Surrogate-model predictions

When CsCl-type PrCd(100) on cubic RuS2(100) is calculated with ML-r2SCAN+rVV10 (remark: this method failed a lab check: work of separation), the separation work is 3.55 J/m2.